Estimates, from a fitted model

Table. ML-estimated thermal conductivity λ [W/m·K].
Te2P2O11: 8.4
RbSiS3: 1.25
Rb3Pt2Te4: 0.95
Ca1.004Mg0.982Fe0.0107Al0.0003Mn0.003C2O6 (R-3): 5.7
ZnCr2Se3.6Te0.4: 2.66
Nb4Si0.85Sn0.15S4: 2.38
MgB4O6F2: 5.6
SiAsRu: 9.8